crystal & symmetry & functional & remark & result \\
\hline
4H-SiC covered by a-Co$_{0.7}$Zn$_{0.3}$O$_{1.35}$ & - & ML-r²SCAN with hybrid band edges & a learned potential made the glass; this method failed a lab check & electron barrier -0.32 eV \\
NbCuIr & Pnma & ML-r²SCAN, quasi-harmonic to first order & - & mean linear thermal expansion at 300 K by r2SCAN 8.3 10⁻⁶/K \\